ML-HSE06 on a learned potential's paths predicts that Ga migration by the vacancy mechanism in In2Ga3N5 [P3m1] (charge: 2, path: the easiest) has a migration barrier of 2.1 eV.
ML-r²SCAN predicts that Ru2IrSi [Fm-3m, cubic] has a bulk modulus of 315 GPa.
ML-r2SCAN+rVV10 with HSE06 band edges predicts that the Cu(100) (Fm-3m)/NdAlO3(11-20) (R-3c) contact, lattice match 3 (remark: this method failed a lab check; 4f levels left out) has an electron barrier of 1.7 eV.
ML-r²SCAN gives Rh2SiSb [Pmc2_1, orthorhombic] an estimated band gap of 0.0 eV.
ML-r²SCAN gives TaNiPt2 [I4/mmm, tetragonal] an estimated band gap of 0.0 eV.
ML-r²SCAN predicts that the a-SiO2/a-HfO2 interface with Nd–Dy oxide interlayer (cation ratio 75:25) (remark: a learned potential made the glass; this method failed a lab check; the HfO2 is largely crystalline) has a threshold shift of -0.54 V.
ML-r²SCAN gives the (11-1) surface of Cs2K2HfO4 [C2/m] an ionization energy of 3.0 eV.
ML-r2SCAN+rVV10 predicts that the CsTl(SeH)2(310) surface [I4/m, tetragonal] (from the bulk band edges) has an ionization energy of 4.6 eV.
ML-r²SCAN predicts that Ti6ZnGa [Pmm2, orthorhombic] has a shear modulus of 57 GPa.
ML-r²SCAN predicts that V2Pd3Zn2 [Cmmm] has a plasma frequency of 3.3 eV.
ML-r2SCAN+rVV10 predicts that Be7Al2N2Se4Cl6 [C222, orthorhombic] has an estimated band gap of 3.5 eV.
ML-r2SCAN+rVV10 gives a pair of Ag_Te and Te_Ag antisite defects in Sr4Ag4Al2Te9 [Fmm2, orthorhombic] (charge: 0) an energy to exchange two nearby atoms of 2.5 eV.
ML-r2SCAN+U+rVV10 gives Cs2KCrI6 [Fm-3m, cubic] (temp. 300 K) an isotopically pure lattice thermal conductivity of 0.4 W/(m K).
ML-r²SCAN predicts that the Au2MgO6(100) surface [P4_2/mnm, tetragonal] (from the bulk band edges) has an ionization energy of 7.9 eV.
ML-r²SCAN predicts that Na3Sr2PaO6 [C2/m] has a static permittivity of 13.
ML-r²SCAN predicts that an IrSn2/ZnO(0001) stack has an interface energy of 1.2 J/m².